Note: every value here is a machine-learned estimate of the named method's result; none was calculated or measured. Some random noise has been added.

System: O on C's site next to interstitial Ni in C (Fd-3m); functional: ML-predicted HSE06 hybrid DFT; E_bind (neutral defects, > 0 is attractive): 6.0 eV.
Property: association energy for neutral pair from neutral constituents (positive if bound); system: a nearest-neighbor Ge_Zn–Nb_Zn pair in cubic zinc telluride (ZnTe) (F-43m); ML-predicted HSE06 hybrid DFT value: 1.3 eV.
Using ML-predicted HSE06 hybrid DFT, we find that the pair binding energy (energy released on pairing) for neutral pair from neutral constituents for the (V$_\text{O}$ + Ag$_\text{i}$) complex in monoclinic Ga$_2$O$_3$ is about 2.13 eV.
Applied to a defect pair in single-layer WS₂ with a single Li atom replacing W next to a single Cr adatom, ML-predicted HSE06 hybrid DFT gives the association energy (energy released on pairing, with all species neutral) as 6.43 eV.
The ML-predicted HSE06 hybrid DFT pair binding energy for neutral defects (positive = bound) for Al at an interstitial site neighboring a substitutional Fe impurity at the Ti site in anatase titanium dioxide is 4.2 eV.
Note on N on C's site next to Zr on C's site in C (Fd-3m): binding energy (positive if they attract) (between neutral defects) with ML-predicted HSE06 hybrid DFT is 2.1 eV.
